A fitted model's guesses (not calculations):

With ML-r2SCAN, we obtain for the (111) surface plane of Al4 Au15 Ta1 (P4/m) a WF of 4.79 eV. Calculations on Ba1 F1 K1 O6 Ta2 (Immm) with ML-r2SCAN yield an ε(0) of 29.4. With ML-r²SCAN+rVV10 with HSE06 band edges, we obtain for a R3m Sb₂TeSe₂(0001)/F4̄3m InP(110) stack a ΔEv (Sb₂TeSe₂ relative to InP) of 0.16 eV. With ML-HSE06, we obtain for Cd3 Hg1 Se4 (P4̄m2) a predicted energy gap of 1.04 eV.